Estimated by a model fitted to DFT

When the 1NN complex of an interstitial K atom with Ga at a site normally held by Zr in monoclinic ZrO2 (P21/c) is calculated with ML-predicted HSE06, the energy lowering upon pairing, Ga_Zr(-1) + K_i(-1) → Ga_Zr–K_i(-2) is 0.85 eV.
When a pair made of interstitial vanadium and Fe replacing Hf in polar orthorhombic HfO₂ (Pca2₁) is calculated with estimated HSE06, the Eb for neutral defects (isolated defects minus complex) is 4.44 eV.
When interstitial Li next to interstitial Na in hexagonal GaN is calculated with estimated HSE06, the binding energy evaluated at mid-gap is -0.29 eV.
When a single Na interstitial in the first coordination shell of K at an interstitial site in rutile TiO2 is calculated with ML-predicted HSE06, the E_B (neutral) is 0 eV.
We ran ML-estimated DFT-HSE06 on a hydrogen interstitial defect complexed with a vanadium interstitial defect in 3C-silicon carbide and found that its binding energy of the complex (isolated defects minus complex) for (H_i-vanadium_i) (q = 0) formed from H_i (q = -1) + vanadium_i (q = +1) is 1.6 eV.
When a single Ti atom replacing B in the first coordination shell of the N interstitial in BN (F-43m) is calculated with ML-HSE06, the charge-conserving binding energy for Ti_B(+1) + N_i(+1) → Ti_B–N_i(+2) is -0.32 eV.
When a complex of one N atom in an interstitial position and the As_N substitutional defect at nearest-neighbour separation in w-AlN is calculated with surrogate HSE06, the binding energy of the pair in charge state +2 is 1.16 eV.
When Ag on Al's site next to interstitial C in rhombohedral LaAlO3 is calculated with estimated HSE06, the binding energy (positive if they attract) (between neutral defects) is 4.23 eV.
When a complex of a N_Ge substitution and a germanium vacancy in SiGe, ordered as zinc blende (the real alloy is random) is calculated with estimated HSE06, the reaction energy gain for N_Ge(+1) + v_Ge(0) → N_Ge–v_Ge(+1) is 0.64 eV.
When substitutional As on the O sublattice paired with the Ga vacancy in beta-Ga2O3 is calculated with ML-predicted HSE06, the binding energy of the +4 complex is 7.99 eV.
When lanthanum at a germanium site next to substitutional phosphorus on the oxygen sublattice in alpha-quartz GeO2 (P3121) is calculated with ML-estimated HSE06, the binding energy (positive if they attract) (La_Ge(-1) + P_O(+1) → La_Ge–P_O(0)) is 1.8 eV.
We ran surrogate HSE06 on the P-on-C substitution and the H_i defect on neighbouring sites in cubic diamond (C) and found that its binding energy (positive if they attract) (between neutral defects) is 2.38 eV.
We ran estimated HSE06 on a complex of substitutional Si on the Al sublattice and a Si atom occupying an Al site in θ-Al2O3 and found that its charge-conserving binding energy for Si_Al(-1) + Si_Al(-1) → Si_Al–Si_Al(-2) is 0.24 eV.
When the Ti_Hf-C_i pair in hafnon (HfSiO4) is calculated with ML-predicted HSE06, the binding energy of the neutral pair is 1.39 eV.
We ran ML-estimated HSE06 on P on Si's site next to interstitial K in alpha-quartz SiO2 (P3221) and found that its binding energy (positive if they attract) (Fermi level at the conduction band's bottom) is 0.51 eV.
We ran ML-predicted HSE06 on a vacancy of P next to interstitial Mn in zinc-blende InP and found that its binding energy (positive if they attract) (v_P(-1) + Mn_i(+1) → v_P–Mn_i(0)) is 1.6 eV.
We ran ML-estimated HSE06 on Ag on Hf's site next to Al on Hf's site in Hf0.5Zr0.5O2 in hafnia's polar orthorhombic form, with Hf and Zr in alternate (001) planes and found that its binding energy (positive if they attract) (between neutral defects) is 1.34 eV.
When substitutional S on the O sublattice next to a F atom at an interstitial site in zincite (ZnO) is calculated with surrogate HSE06, the complex binding energy, S_O(0) + F_i(+1) → S_O–F_i(+1) is 1.62 eV.
We ran estimated HSE06 on the Ag_Si substitutional defect directly beside the Au_Si substitutional defect in silicon and found that its binding energy for all-neutral constituents is 1.72 eV.
When a single Li atom replacing Si directly beside the Zr-on-Si substitution in beta-Si3N4 is calculated with ML-predicted HSE06, the binding energy (positive if they attract) (between neutral defects) is 0.67 eV.
When Fe on W's site next to interstitial H in bulk 2H-WS2 is calculated with ML-HSE06, the binding energy in the neutral charge state is 0.76 eV.